Surrogate-model predictions

Compound  Space group  Case  Method  Remark  Result
4H-SiC  P63mc  Ge on C's site next to interstitial H  ML-estimated HSE06  -  binding energy (positive if they attract) (Fermi level at mid-gap) 0.37 eV
monoclinic HfO2  -  Ta_Hf-Mn_Hf pair  ML-predicted HSE06  shallow levels aren't counted  transition level above valence band (-2/-3) 5.26 eV